Properties predicted by machine learning for known or invented materials

With ML-r2SCAN, we obtain for La$_{3}$Sb$_{2}$Al (space group Immm) a minimum Drude plasma frequency over polarization directions of 1.60 eV.